Formula	Space group	System	Functional	Remark	Result
interface of Ga₀.₈₁₂₅In₀.₁₈₇₅As with GaP, pseudomorphic on GaAs(110)	-	-	ML-HSE06 + spin-orbit coupling	this method failed a lab check	valence-band edge of the first layer above that of the second layer 0.44 eV
Ba₄SnN₄	P1̄	(1̄13) face	ML-r2SCAN	-	ionization potential (IP) 2.00 eV